| Formula | Symmetry | System | Theory | Remark | mid-gap defect formation energy in the most favourable chemical-potential limit [eV] |
|---|---|---|---|---|---|
| ordered Ga<sub>0.875</sub>Al<sub>0.125</sub>P | F-43m | substitutional Mg on the Al site | an ML model of the study of a defect (r²SCAN, against HSE06's band edges) | further charges may be stable | 0.5 |